Properties predicted by machine learning for possibly hypothetical materials (not simulated directly).

Compound; Symmetry; System; Theory; Result
C11H17NO3S; P-1; (001) surface; ML-r²SCAN; Ead of F using r²SCAN 0.71 eV
Na2UO2(BO3); Cmcm, orthorhombic; (100) slab; an ML model of the study of adsorption in HSE06+D4 (starting from r2SCAN's structures); E_ads(N) from HSE06+D4 2.43 eV
HfZnFeRh3; Cmcm, orthorhombic; (150) slab; ML-RPBE; H adsorption energy (RPBE) -0.56 eV
HfVB4; P6/mmm, hexagonal; (10-12) slab; an ML model of the study of adsorption in HSE06 (starting from r2SCAN's structures); F adsorption energy (HSE06) -1.65 eV
LaAg3Ga; Pbcn, orthorhombic; (311) slab; ML-RPBE; OH adsorption energy (RPBE) -1.28 eV
NiAu8Zn2; C2/m; (112) surface; ML-r²SCAN; CO adsorption energy (r2SCAN) -1.43 eV
Zn2SbAs3; Imm2, orthorhombic; (010) slab; an ML model of the study of adsorption in HSE06+D4 (starting from r2SCAN+rVV10's structures); E_ads(S) from HSE06+D4 0.22 eV
Cs4AlAg2Pd3; R-3m, rhombohedral; (0001) slab; ML-RPBE; S adsorption energy (RPBE) -1.34 eV
Cu7Se4; Pnma, orthorhombic; (001) slab; an ML model of the study of adsorption in HSE06+D4 (starting from r2SCAN's structures); E_ads of CO (HSE06+D4) -0.64 eV
Ca2Rh3Ga5; Ibam, orthorhombic; (101) slab; ML-r²SCAN; Ead of H using r²SCAN -0.43 eV
Pd2Zn11; I-43m; (110) surface; ML-r²SCAN; Ead of H using r²SCAN -0.09 eV
TiCo4; Fmmm, orthorhombic; (001) slab; ML-RPBE; C adsorption energy (RPBE) 1.47 eV
CaLa6Mg8Sn7; Immm; (103) surface; ML-BEEF-vdW, on RPBE's structures; BEEF-vdW-computed energy of adsorption for CO -1.36 eV
Y2AlGe2; Immm; (001) surface; an ML model of the study of adsorption in HSE06+D4 (starting from r2SCAN's structures); E_ads(S) from HSE06+D4 -2.65 eV
Fe3CoN; Pm-3m; (211) surface; ML-RPBE; H adsorption energy (RPBE) -0.56 eV
BiReS; P213, cubic; (100) slab; an ML model of the study of adsorption in HSE06+D4 (starting from r2SCAN's structures); E_ads(H) from HSE06+D4 -0.54 eV
Ta5VW6; Immm, orthorhombic; (010) slab; ML-RPBE; C adsorption energy (RPBE) 0.74 eV
La2PdSb3; P-4m2, tetragonal; (001) slab; an ML model of the study of adsorption in HSE06 (starting from r2SCAN's structures); H adsorption energy (HSE06) -0.14 eV
NbPdAs8; P-31c; (0001) surface; ML-RPBE; H adsorption energy (RPBE) 0.11 eV
CsUTiTe5; Pmma; (011) surface; an ML model of the study of adsorption in HSE06+D4 (starting from r2SCAN+rVV10's structures); E_ads(O) from HSE06+D4 -0.37 eV
Mg2ZnGa3; Fmmm, orthorhombic; (100) slab; ML-RPBE; H adsorption energy (RPBE) 0.10 eV
MoPdAg2; Pmc21, orthorhombic; (110) slab; ML-RPBE; N adsorption energy (RPBE) 0.03 eV
LiBa2Pd; P63/mmc, hexagonal; (10-13) slab; ML-RPBE; OH adsorption energy (RPBE) -1.93 eV
Ba3TiO4; Pm-3m, cubic; (221) slab; ML-RPBE; H adsorption energy (RPBE) -0.58 eV